Machine-learning estimates, not calculations

Formula & Space group & System & Functional & Remark & Result \\
\hline
α-Al2O3 & R-3c & interstitial Li next to interstitial Li & ML-HSE06 & shallow levels aren't counted & +2/0 ionization level above the VBM 6.73 eV \\
monoclinic HfO2 & P21/c & Ca_Hf substitutional defect paired with Be on the Hf sublattice at nearest-neighbour distance & ML-HSE06 & shallow levels aren't counted & position of the 0/-1 level above the VBM 1.3 eV \\
monoclinic ZrO2 & P21/c & Ba on Zr's site next to Cl on O's site & estimated HSE06 & shallow levels aren't counted & transition level above valence band (-1/-2) 5.07 eV \\
4H-SiC & - & substitutional Co on the C site paired with Ni at an interstitial site at nearest-neighbour distance & ML-estimated HSE06 & shallow levels aren't counted & ε(+2/+1) − E_V 0.6 eV \\